Machine-learning estimates, not calculations

ML-predicted HSE06 run on HfO2 (Pca21), V_O defect and substitutional Br on the O site on neighbouring sites finished: energy gain upon Br_O(+1) + v_O(+1) → Br_O–v_O(+2) = 0.46 eV
surrogate HSE06 run on bixbyite In2O3, Mg atom occupying an In site paired with interstitial N finished: binding energy at E_F = the host's own trapped hole's level = 1.25 eV
estimated HSE06 run on Hf0.5Zr0.5O2 in hafnia's polar orthorhombic form, with Hf and Zr in alternate (001) planes, complex of Lu at a Hf site and Ti at a Hf site finished: energy released by the reaction Lu_Hf(0) + Ti_Hf(0) → Lu_Hf–Ti_Hf(0) = 0.22 eV
ML-predicted HSE06 run on α-quartz SiO2, complex of a P_Si substitution and a Cu atom at an interstitial site finished: binding energy (positive if they attract) (P_Si(+1) + Cu_i(-1) → P_Si–Cu_i(0)) = 2.72 eV
surrogate HSE06 run on β-Si3N4, Sb on Si's site next to interstitial Si finished: complex binding energy, Sb_Si(+1) + Si_i(+2) → Sb_Si–Si_i(+3) = -1.38 eV
ML-predicted HSE06 run on α-Ge, B on Ge's site next to interstitial Cr finished: binding energy with the Fermi level at mid-gap = 0.44 eV
ML-predicted HSE06 run on anatase (TiO2), nearest-neighbor pair of a Ni interstitial and Zn at a Ti site finished: binding energy with pair and constituents neutral = 4.31 eV
estimated HSE06 run on cuprite (Cu2O), N_O-Si_Cu complex finished: fixed-charge binding energy for N_O(-1) + Si_Cu(+1) → N_O–Si_Cu(0) = 1.15 eV
surrogate HSE06 run on MgO (Fm-3m), nearest-neighbor pair of Te at an O site and Na at a Mg site finished: binding energy (attraction positive) for Na_Mg(-1) + Te_O(+2) → Na_Mg–Te_O(+1) = 1.38 eV
ML-estimated HSE06 run on 2H-WS2 (P63/mmc), K on W's site next to O on S's site finished: pair binding energy at total charge -3 = 1.06 eV
ML-HSE06 run on 3C-SiC (F-43m), Al on C's site next to Be on Si's site finished: binding energy of the complex formed via Al_C(+2) + Be_Si(0) + h⁺ → Al_C–Be_Si(+3) = 3.06 eV
estimated HSE06 run on α-quartz GeO2 (P3121), first-neighbour pair formed by substitutional Sr on the Ge site and a single Zn atom replacing Ge finished: E_B (neutral) = 2.49 eV
surrogate HSE06 run on zinc-blende BAs, N on As's site next to interstitial Cl finished: binding energy of the neutral pair = 1.56 eV
ML-estimated HSE06 run on wurtzite GaN, Y on Ga's site next to Zn on Ga's site finished: complex binding energy, Y_Ga(0) + Zn_Ga(0) → Y_Ga–Zn_Ga(0) = 0.12 eV
surrogate HSE06 run on α-Al2O3, substitutional Fe on the Al site directly beside Be at an interstitial site finished: binding energy (positive if they attract) (Fe_Al(+1) + Be_i(+2) → Fe_Al–Be_i(+3)) = -0.68 eV
ML-estimated HSE06 run on Si2N2O (Cmc21), nitrogen at an oxygen site paired with sodium in place of one silicon atom finished: binding energy of the +3 complex = 3.38 eV
estimated HSE06 run on bulk hexagonal BN, Zn at a site normally held by B in the first coordination shell of a single H interstitial finished: E_B (neutral) = 4.67 eV
estimated HSE06 run on wurtzite BeO (P63mc), Li_Be-P_O pair finished: binding energy with pair and constituents neutral = 3.21 eV
ML-HSE06 run on tetragonal SrTiO3, nearest-neighbour pair of the Al_Sr substitutional defect and C at a site normally held by Ti finished: reaction energy gain for Al_Sr(+1) + C_Ti(+1) → Al_Sr–C_Ti(+2) = 0.3 eV
ML-estimated HSE06 run on zinc-blende AlAs, S_As substitutional defect and a single Li interstitial on neighbouring sites finished: binding energy of the neutral pair = 0.09 eV
ML-HSE06 run on bixbyite Sc2O3, Ga substituting for Sc paired with a single N atom replacing O at nearest-neighbour distance finished: binding energy (positive if they attract) (Ga_Sc(0) + N_O(0) → Ga_Sc–N_O(0)) = 0.42 eV
ML-estimated HSE06 run on cubic Y2O3 (Ia-3), complex of Na on the Y site and P replacing an Y atom finished: binding energy of the complex formed via Na_Y(-1) + P_Y(+2) → Na_Y–P_Y(+1) = 1.12 eV
ML-predicted HSE06 run on zinc-blende GaAs, interstitial Li beside a S atom occupying an As site finished: binding energy of the 0 complex = -0.03 eV
surrogate HSE06 run on zinc-blende ZnTe, Ga_Zn-Sn_Zn complex finished: complex binding energy, Ga_Zn(+1) + Sn_Zn(+2) → Ga_Zn–Sn_Zn(+3) = -0.46 eV
estimated HSE06 run on hafnon (HfSiO4), nearest-neighbour configuration of the Ga-on-Hf substitution and the W_Hf substitutional defect finished: energy released by the reaction Ga_Hf(-1) + W_Hf(-1) → Ga_Hf–W_Hf(-2) = -0.18 eV
ML-predicted HSE06 run on diamond cubic Si (Fd-3m), Ag_Si-Na_i complex finished: binding energy (positive if they attract) (Ag_Si(-2) + Na_i(+1) → Ag_Si–Na_i(-1)) = 1.13 eV
ML-estimated HSE06 run on wurtzite AlN, nearest-neighbour configuration of Li at a site normally held by Al and the Sn_Al substitutional defect finished: fixed-charge binding energy (q = -3) = -0.57 eV
ML-predicted HSE06 run on β-Ga2O3, extra F atom between lattice sites directly beside interstitial Cu finished: pair binding energy for a Fermi level at the conduction band's bottom = 0.76 eV
estimated hybrid DFT (HSE06) run on cubic diamond (C), complex formed by substitutional gold and interstitial vanadium finished: binding energy of the complex for Au_C^{-1} + vanadium_i^{+1} → (Au_C–vanadium_i)^{0} (positive if bound) = 4.91 eV
ML-estimated HSE06 run on molybdenite (MoS2) (P63/mmc), fluorine atom at an interstitial site beside silicon in place of one molybdenum atom finished: fixed-charge binding energy for Si_Mo(0) + F_i(-1) → Si_Mo–F_i(-1) = 0.44 eV
surrogate HSE06 run on zinc-blende GaSb, single Ta atom replacing Ga paired with a vacant Ga site at nearest-neighbour distance finished: binding energy when E_F lies at mid-gap = 0.13 eV
ML-estimated HSE06 run on zinc-blende GaP, nearest-neighbour pair of W occupying one Ga site and Al substituting for Ga finished: complex binding energy with E_F at the valence band's top = -0.05 eV